All values below are estimates from a machine-learned model of what the named method would give, not calculations or measurements. Some random noise has been added.

Here the separation energy per unit area (after relaxation, impurity kept on the side that minimizes the energy) for the Cu(111)/SnO2(101) (rutile structure) interface after the addition of Cl impurities at 1.2e15 cm⁻² (remark: not checked against measurements) is given by ML-estimated r2SCAN as 0.46 J/m².
Using ML-estimated r2SCAN, we find that the film-substrate work of separation (including relaxation, with the impurity remaining on the surface where it is more stable) for Al3Sc(111) in contact with WSi-ended W5Si3-type W5Si3(110) across an interface containing H at a coverage of 0.40 ML (remark: not checked against measurements) is about 2.4 J/m².
Applied to V-ended A15-type V3Si(001) covered first with F at 8.0 atoms per nm² and then with Mo(110) (remark: this method has passed no lab check, and failed one on pairs that react), ML-estimated r2SCAN+rVV10 gives the relaxed work of separation as 1.56 J/m2.
When an overlayer of W(110) on rock salt-type NaF(001) with Cl at a dose of 3.6e14 cm^-2 at the buried interface (remark: not checked against measurements) is treated with ML-estimated r2SCAN, the relaxed adhesion energy (work per area to split the interface, minimized over which surface keeps the impurity) is about 0.1 J/m².
Evaluating the separation energy per unit area (after relaxation, impurity kept on the side that minimizes the energy) for the Pd(001)/Pd-ended delafossite-type PdCoO2(0001) stack with 1/3 ML of Cl between the layers (remark: not checked against measurements) with ML-estimated r2SCAN gives about 0.8 J/m².
Question: For W(110)/rock salt-type ZrC(110) with an amount of Cr equivalent to 0.33 ML between film and substrate (remark: this method has passed no lab check, and failed one on pairs that react), what is the interfacial work of separation in ML-estimated r2SCAN+rVV10? Answer: about 4.53 J/m².
The ML-estimated r2SCAN data give the relaxed separation work for the NiAl(110)/Ta-ended CuAl2-type Ta2B(001) stack with an amount of Cl equivalent to 0.17 ML between the layers (remark: not checked against measurements) as 1.06 J/m2.
Turning to the In(101)-on-Hf-ended orthorhombic perovskite-type SrHfO3(101) interface carrying 1.14 ML of Cl (remark: not checked against measurements), the ML-estimated r2SCAN relaxed separation energy per unit area amounts to 0.2 J/m².
For a system consisting of Ni(001) on TaN(001) (rock salt structure) with 0.38 ML of Cl between them (remark: not checked against measurements), the ML-estimated r2SCAN separation energy per unit area (after relaxation, impurity kept on the side that minimizes the energy) is 0.6 J/m².
Within ML-estimated r2SCAN, the relaxed interfacial work of separation for Ni(001) on ZrO2(101) (tetragonal zirconia structure) with 12.1 atoms/nm² of C trapped beneath the film (remark: not checked against measurements) comes to 0.2 J/m².
The ML-estimated r2SCAN value of the relaxed interfacial work of separation for the Co(0001)/ZrO2(-111) (baddeleyite structure) stack with 13.5 F atoms per square nanometre between the layers (remark: not checked against measurements) is 0.9 J/m2.
For a system consisting of Sr-ended SrHfO3(101) (orthorhombic perovskite structure) coated with Co(0001), with C impurities at 9.0e14 cm⁻² at the boundary (remark: not checked against measurements), the ML-estimated r2SCAN relaxed adhesion energy (work per area to split the interface, minimized over which surface keeps the impurity) is 1.35 J/m2.
The ML-estimated r2SCAN+rVV10 result for the work of separation (relaxed, with the impurity staying on whichever surface gives the lower energy) of a film of Ga(010) on rock salt-type VN(110) with Si at a coverage of 2/3 ML at the interface (remark: this method has passed no lab check, and failed one on pairs that react) is 2.28 J/m².
If ML-estimated r2SCAN is used for the Al(111)/TaB(101) (CrB structure) boundary decorated with 9.3e14 atoms/cm² of H (remark: not checked against measurements), the resulting relaxed separation work is 1.41 J/m2.
The work of separation (relaxed separated slabs minus the joined interface, per unit area, with the impurity on its preferred side) obtained with ML-estimated r2SCAN+rVV10 for Mo(110) in contact with Co-ended FeSi-type CoSi(111) across an interface containing 0.57 ML of Cl (remark: this method has passed no lab check, and failed one on pairs that react) is 0.6 J/m2.
